Machine-learning estimates, not calculations

| crystal | space group | system | theory | result |
|---|---|---|---|---|
| HfO2 | - | As_O with a neighbouring V_O in charge state -1, monoclinic | ML-HSE06 | hopping barrier for long-range diffusion 3.38 eV |
| AlAs | F-43m | Ta atom at an interstitial site [0], zinc-blende | surrogate r2SCAN | migration barrier 1.88 eV |
| GeO2 | P42/mnm | carbon migration by the vacancy mechanism, rutile, on O's site, paired with a vacancy of O, charge -2 | estimated r2SCAN | migration barrier 3.61 eV |
| bixbyite Y2O3 | - | Cl in interstitial configuration [-1] | ML-r2SCAN | migration barrier 1.64 eV |